Approximate values from a learned model for known or invented materials (not first-principles results):

Crystal, Symmetry, Method, Formation enthalpy [eV per atom]
Sr15CrSe32, I4, ML-HSE, -1.41